# ML estimates for real and hypothetical materials (not simulated directly)

1. fluorite-structured CdF$_{2}$(111) covered by CuAu(101): ML-r2SCAN+rVV10 with HSE06 band edges electron barrier 0.71 eV
2. MnCoRh$_{2}$ (001) surface (Imma, no. 74): ML-RPBE adsorption energy of H by RPBE -0.39 eV
3. Ir$_{3}$W/a-Al$_{2}$O$_{3}$ stack: ML-r2SCAN meta-GGA (remark: a learned potential made the glass) unrelaxed work of separation 1.75 J/m²
4. β-LiAlO$_{2}$: ML-r2SCAN meta-GGA static permittivity 5.92
5. a-Al$_{0.43}$Ta$_{0.33}$B$_{0.24}$O$_{x}$: ML-r2SCAN+rVV10 (remark: a learned potential made the glass) formation energy -2.97 eV/atom
6. monolayer ZrSe2 on Hf(0001): ML-r2SCAN+rVV10 with HSE06 band edges (remark: this method failed a lab check) electron barrier 0.36 eV
7. Ca$_{2}$HgTe$_{3}$ (Cc, no. 9): ML-HSEsol (remark: without LO-TO splitting) top optical phonon 203 cm-1
8. Ca9FeSi9Pt2 (R3m): ML-r2SCAN meta-GGA estimated band gap 0.00 eV
9. a-Sc$_{0.7}$Hf$_{0.3}$O$_{1.65}$ on a Ga$_{2}$AsP substrate: ML-r2SCAN with hybrid band edges (remark: a learned potential made the glass; this method failed a lab check) electron barrier 1.62 eV
10. NiRhCu$_{2}$ (P4/mmm, no. 123): ML-r2SCAN meta-GGA estimated band gap 0.00 eV
11. K$_{3}$Rb$_{3}$Ti$_{2}$SO$_{6}$ (P4/nmm, no. 129): ML-r2SCAN+rVV10 bulk modulus 42.3 GPa
12. LiRuO$_{3}$ (R-3, no. 148): ML-r2SCAN+U hole mass 4.2 m_e
13. InGeSe3 (R-3), (0001) surface: ML-r2SCAN+rVV10 surface energy 0.12 J/m2
14. a-Si$_{0.45}$Al$_{0.33}$Ca$_{0.22}$O$_{x}$: ML-r2SCAN+rVV10 (remark: a learned potential made the glass) density 2.68 g/cm³
15. BeAu on Si(001): ML-r2SCAN meta-GGA interface energy 0.89 J/m²
16. GdHfN2 (R-3m), (10-11) surface: ML-RPBE adsorption energy of CO by RPBE -1.40 eV
17. single-layer BiOBr on a HfSiS electrode: ML-r2SCAN+rVV10 unrelaxed work of separation 0.23 J/m²
18. WC(10-11) [P-6m2] deposited on SrO$_{2}$(001) [I4/mmm]: ML-r2SCAN+rVV10 (remark: this method failed a lab check) work of separation 4.99 J/m²
19. monoclinic Lu$_{4}$Al$_{2}$O$_{9}$, neutral O monovacancy (V$_{\mathrm{O}}$), μ_O at the O-rich limit: ML-r2SCAN meta-GGA defect formation energy 6.50 eV
20. AgHg2GaS4 (I-42m), In on Hg's site, in the growth that favours it most: ML-r2SCAN with HSE06 band edges (remark: further charges may be stable) formation energy with Fermi level in mid gap -0.34 eV
21. I4/mcm Hf2Si(001) on F-43m AlAs(110): ML-r2SCAN+rVV10 (remark: this method failed a lab check) work of separation 2.58 J/m²
22. BaF$_{2}$ (221) surface (P4$_{2}$/mnm, no. 136), from the bulk band edges: ML-HSE06 hybrid DFT ionization energy 8.40 eV
23. Ca$_{3}$Y$_{4}$TlAg$_{3}$Te$_{11}$ (P-1, no. 2): ML-r2SCAN meta-GGA hole mass 0.50 m_e
24. largely disordered LaW on amorphous ZrO2 with 2 O/nm² between them: ML-r2SCAN meta-GGA (remark: a learned potential made the glass; this method failed a lab check) effective work function 3.41 eV
25. Y2CuZn5 (Cmcm): ML-r2SCAN meta-GGA plasma frequency 3.73 eV
26. BaSnH6 (R-3): ML-HSE06 hybrid DFT electronic permittivity 4.30
27. CaSnO$_{3}$(0001) [R-3] on Cr$_{2}$O$_{3}$(01-12) [R-3c]: ML-r2SCAN+rVV10 with HSE06 band edges valence offset (film less substrate) -1.59 eV
28. diamond(001) covered by Ca$_{2}$N: ML-r2SCAN with HSE06 band edges (remark: this method failed a lab check) electron barrier 4.24 eV
29. Zr$_{2}$Ta$_{3}$Hg$_{2}$C$_{4}$ (P-3m1, no. 164): ML-DFT (PBEsol) bulk modulus 187 GPa
30. Ti$_{2}$Ga$_{11}$SnO$_{18}$F$_{7}$ (C2, no. 5), temperature: 300: ML-r2SCAN meta-GGA mean lattice thermal conductivity with one isotope of each element at 300 K by the Boltzmann equation in r2SCAN 2.85 W/(m K)
31. Si0.875Ge0.125/Si0.5625Ge0.4375 on GaAs(110): ML-HSE06+SOC (remark: this method failed a lab check) hole barrier from the first layer into the second -0.16 eV
32. Lu3Y5O12 (Ia-3d), interstitial Y: ML-DD-RSH-CAM (remark: further charges may be stable) transition level above valence band (+1/0) 6.15 eV